Estimated by a model fitted to DFT

crystal & theory & remark & work of separation [J/m²] \\
\hline
Tm (10-10) [P6_3/mmc]/YSi (010) [Cmcm] junction & ML-predicted r2SCAN+rVV10 & - & 2 \\
Im-3m Mo(110) on P4/nmm Bi2OS2(001) & ML-predicted r2SCAN+rVV10 & this method failed a lab check: work of separation & 2.56 \\
SrSnO3 (010) [Pnma]/UO3 (100) [Pm-3m] junction & ML-predicted r2SCAN+rVV10 & - & 1.38 \\
LaGa2 (0001) [P6/mmm]/TbHg (110) [Pm-3m] junction & ML-predicted r2SCAN+rVV10 & - & 2.11 \\
K(110) on Al2SiO5(001) (andalusite structure) & ML-predicted r2SCAN+rVV10 & this method failed a lab check: a work of adhesion's change between two substrates & 0.74 \\
TaSe3 (10-1) [P2_1/m]/Ti2N (110) [P4_2/mnm] junction & ML-predicted r2SCAN+rVV10 & - & 3.27 \\
Fm-3m Ni(100) on P43212 Y2Ge2O7(001) & ML-predicted r2SCAN+rVV10 & this method failed a lab check: work of separation & 1.21 \\
LaAlO3 (11-20) [R-3c]/LaCrO3 (100) [Pnma] junction & ML-predicted r2SCAN+rVV10 & - & 3.58 \\
P4132 Mo3Al2C(100) on Fd-3m LiZn(100) & ML-predicted r2SCAN+rVV10 & - & 3.1 \\
CsBr (110) [Pm-3m]/RbH (100) [Fm-3m] junction & ML-predicted r2SCAN+rVV10 & - & 0.29 \\
interface between Ag (111) and zircon-type ScPO4 (100) & ML-predicted r2SCAN+rVV10 & this method failed a lab check: a work of adhesion's change between two substrates & 0.56 \\
TiAl (001) [P4/mmm]/Ru (0001) [P6_3/mmc] junction & ML-predicted r2SCAN+rVV10 & - & 5.72 \\
P63/mmc Pr(0001) on Pm-3n Nb3Sn(111) & ML-predicted r2SCAN+rVV10 & - & 2.7 \\
Pm-3m ScAl3(100) on I4/mmm MoSi2(101) & ML-predicted r2SCAN+rVV10 & - & 2.79 \\
MoB2 (01-12) [R-3m]/Ti2GaC (0001) [P6_3/mmc] junction & ML-predicted r2SCAN+rVV10 & - & 4.25 \\
Sc(0001) on Li2CO3(001) (zabuyelite structure) & ML-predicted r2SCAN+rVV10 & this method failed a lab check: a work of adhesion's change between two substrates & 0.59 \\